Machine-learning estimates, not calculations

- P4/nmm LiOH(001) covered by Fm-3m NaF(100): surrogate r2SCAN+rVV10 work of separation (WoS) 0.4 J/m2
- P63/mmc LaSeF(0001) covered by Pbcn W2C(101): surrogate r2SCAN+rVV10 (remark: this method failed a lab check: work of separation) work of separation (WoS) 1.4 J/m2
- R-3m Y2C(0001) covered by Fm-3m VH2(111): surrogate r2SCAN+rVV10 work of separation (WoS) 2.4 J/m2
- P63/mmc Be(0001) on R-3m Ba3Nb2O8(01-12): surrogate r2SCAN+rVV10 (remark: this method failed a lab check: work of separation) work of separation (WoS) 0.7 J/m2